Surrogate-model predictions

compound; functional; remark; work of separation [J/m²]
HfTe2(0001)/K2S(110); ML-r²SCAN+rVV10; this method failed a lab check: work of separation; 0.3
Mo(100)/NbSi2(10-10); ML-r²SCAN+rVV10; -; 5
Fe3Al2Si4(010)/ZnAl2S4(110); ML-r²SCAN+rVV10; this method failed a lab check: work of separation; 1.5
Fm-3m YB12(111) on Cmcm TlI(010); ML-r²SCAN+rVV10; this method failed a lab check: work of separation; 0.5
Ti6O(0001)/Ni3B(010); ML-r²SCAN+rVV10; -; 5.8
β-Co(110)/Sr3SiO(001); ML-r²SCAN+rVV10; this method failed a lab check: work of separation; 1.7
ScGe2(021)/ZrRh3(110); ML-r²SCAN+rVV10; -; 4.1
RhSi(100)/ThO2(111); ML-r²SCAN+rVV10; this method failed a lab check: work of separation; 1.1